Machine-learning estimates, not calculations

{"compound": "bixbyite indium(III) oxide", "system": "vanadium at an interstitial site complexed with Mo replacing In", "method": "ML-HSE", "binding energy (> 0 is attractive) for EF at the CBM [eV]": 0.49}
{"compound": "beta-Si3N4", "space_group": "P63/m", "system": "Be on Si's site next to a vacancy of N", "method": "estimated HSE", "remark": "shallow levels aren't counted", "triple acceptor level (−2/−3) below Ec [eV]": 0.71}